- Cl in Ag at 400 K: ML-r²SCAN free energy of solute segregation to grain boundaries -0.54 eV
- Ti dissolved in Cu at 700 K: ML-r²SCAN free energy of solute segregation to grain boundaries -0.43 eV
- Mo dissolved in Ni at 650 K: ML-r²SCAN free energy of solute segregation to grain boundaries -0.28 eV
- La dissolved in Ru at 450 K: ML-r²SCAN free energy of solute segregation to grain boundaries -1.63 eV
- Mg dissolved in Cu at 900 K: ML-r²SCAN free energy of solute segregation to grain boundaries -0.44 eV
- Pd in Au at 550 K: ML-r²SCAN free energy of solute segregation to grain boundaries -0.06 eV
- Tc dissolved in Cu at 550 K: ML-r²SCAN free energy of solute segregation to grain boundaries -0.30 eV
- Sr in Ti at 650 K: ML-r²SCAN free energy of solute segregation to grain boundaries -0.48 eV